Predictions of a model fitted to DFT for real and hypothetical materials.

Fe61B31C8 metallic glass by ML-r²SCAN (remark: a learned potential made the glass; the modulus is about 15% above a fully relaxed glass's) -> Young's modulus 220 GPa
a-B71C25H4 (density 2.332 g/cm³) by ML-r2SCAN+rVV10 (remark: a learned potential made the glass) -> Young's modulus 326 GPa
amorphous 61.4ZrO2·13.6Bi2O3·25SrO by ML-r2SCAN+rVV10 (remark: a learned potential made the glass) -> Young's modulus 82 GPa
a-Zn0.78Te0.22O0.093N0.751 by ML-r2SCAN+rVV10 (remark: a learned potential made the glass) -> Young's modulus 75 GPa
a-In30Ge31Se39 by ML-r2SCAN+rVV10 (remark: a learned potential made the glass) -> Young's modulus 41.2 GPa
Mo86Ti14 metallic glass by ML-r²SCAN (remark: a learned potential made the glass; the modulus is about 15% above a fully relaxed glass's) -> Young's modulus 151 GPa
amorphous La76Ti11Mg8Ge5 oxide by ML-r2SCAN+rVV10 (remark: a learned potential made the glass) -> Young's modulus 84 GPa
amorphous 43.5SnO2·19.7Ga2O3·16.3In2O3·20.4ZnO by ML-r2SCAN+rVV10 (remark: a learned potential made the glass) -> Young's modulus 116 GPa
amorphous Hf48Ti41Si11 oxide by ML-r2SCAN+rVV10 (remark: a learned potential made the glass) -> Young's modulus 127 GPa
a-Si0.42Al0.41Y0.17O1.443N0.178 by ML-r2SCAN+rVV10 (remark: a learned potential made the glass) -> Young's modulus 114 GPa
amorphous 68.1SiO2·27.2BaO·4.7Al2O3 by ML-r2SCAN+rVV10 (remark: a learned potential made the glass) -> Young's modulus 57 GPa
amorphous 90GeO2·10MgO by ML-r2SCAN+rVV10 (remark: a learned potential made the glass) -> Young's modulus 51.1 GPa
amorphous 52.6HfO2·42.1TiO2·5.3Al2O3 by ML-r2SCAN+rVV10 (remark: a learned potential made the glass) -> Young's modulus 139 GPa
a-Si21O28H51 (density 2.661 g/cm³) by ML-r2SCAN+rVV10 (remark: a learned potential made the glass) -> Young's modulus 155 GPa
a-Ta31As22Te23S24 by ML-r2SCAN+rVV10 (remark: a learned potential made the glass) -> Young's modulus 46.7 GPa
amorphous Mg77La17Ba6 oxide by ML-r2SCAN+rVV10 (remark: a learned potential made the glass) -> Young's modulus 99 GPa